At the ML-DFT-r2SCAN level, CaLaSn4 in Cmcm shows a single-crystal elastic constant C66 of 26 GPa.